{"compound": "Cu2TeSe2S", "space_group": "Cc, monoclinic", "method": "ML-r2SCAN and r2SCAN+rVV10", "static dielectric constant κ": 17.5}
{"compound": "Mg2Ge2As3P", "space_group": "C2", "method": "ML-HSEsol", "static dielectric constant κ": 11.0}
{"compound": "Ba5Pa4O15", "space_group": "P-3m1", "method": "ML-r2SCANh", "static dielectric constant κ": 26.5}
{"compound": "Fe8VO4(PO4)7", "space_group": "P1", "method": "ML-r2SCAN, with HSE06's ε∞", "static dielectric constant κ": 5.25}
{"compound": "In8Te2Pb3S13", "space_group": "R-3m, rhombohedral", "method": "ML-r2SCAN and r2SCAN+rVV10", "static dielectric constant κ": 32.0}
{"compound": "Ca3Ti2C4N6O6", "space_group": "P-1", "method": "ML-DFT-r2SCAN", "static dielectric constant κ": 16.5}
{"compound": "BaSc2ZnS5", "space_group": "I4/mcm", "method": "ML-DFT-r2SCAN", "static dielectric constant κ": 22.8}
{"compound": "BaLaInO4", "space_group": "Pca21, orthorhombic", "method": "ML-r2SCAN and HSE06", "static dielectric constant κ": 20.7}
{"compound": "CsPdAlF6", "space_group": "Pnma, orthorhombic", "method": "ML-r2SCANh", "static dielectric constant κ": 6.8}
{"compound": "Mg(AsF3)2(AsF6)2", "space_group": "P21/c, monoclinic", "method": "ML-r2SCAN+U+rVV10 and HSE06", "static dielectric constant κ": 5.21}
{"compound": "AuGaSiO5", "space_group": "P21/c", "method": "ML-DFT-r2SCAN", "static dielectric constant κ": 7.4}
{"compound": "Cs2AgLuF6", "space_group": "P21/c, monoclinic", "method": "ML-DFT-HSE06", "static dielectric constant κ": 9.2}
{"compound": "Li2MgSe2", "space_group": "P42/mmc, tetragonal", "method": "ML-r2SCAN and r2SCAN+rVV10", "static dielectric constant κ": 7.3}
{"compound": "Na3B3O4(OH)4", "space_group": "Cc", "method": "ML-DFT-r2SCAN", "static dielectric constant κ": 6.09}
{"compound": "CaLaI5", "space_group": "Cmcm", "method": "ML-r2SCAN and r2SCAN+rVV10", "static dielectric constant κ": 9.2}
{"compound": "Nd4Se3Br6", "space_group": "C2/c, monoclinic", "method": "ML-r2SCAN and r2SCAN+rVV10", "static dielectric constant κ": 14.9}
{"compound": "Cs2K4Rb3Ag9Bi6", "space_group": "P3221, trigonal", "method": "ML-DFT-r2SCAN", "static dielectric constant κ": 13.7}
{"compound": "FeCr(SeO4)2", "space_group": "P21/m, monoclinic", "method": "ML-r2SCAN+U and HSE06", "static dielectric constant κ": 8.4}
{"compound": "Y3IrO7", "space_group": "P21/m, monoclinic", "method": "ML-r2SCAN and HSE06", "static dielectric constant κ": 20.7}
{"compound": "Rb2SnS3", "space_group": "C2/m, monoclinic", "method": "ML-r2SCAN and r2SCAN+rVV10", "static dielectric constant κ": 7.0}
{"compound": "BiScIrO6", "space_group": "P21, monoclinic", "method": "ML-r2SCAN0", "static dielectric constant κ": 34.5}
{"compound": "C6H8CoO4", "space_group": "C2/c", "method": "ML-DFT-r2SCAN", "static dielectric constant κ": 4.28}
{"compound": "GeRhNbO6", "space_group": "P42nm, tetragonal", "method": "ML-DFT-r2SCAN", "static dielectric constant κ": 21.6}
{"compound": "Ba2GeO4", "space_group": "Pnma, orthorhombic", "method": "ML-r2SCAN+U", "static dielectric constant κ": 17.7}